Calculated results with some random noise added

With approximate HSE06, we obtain for a nearest-neighbor pair of Y replacing a Hf atom and a Sc atom occupying a Hf site in monoclinic HfO2 a complex binding energy for total charge -2 of -0.04 eV.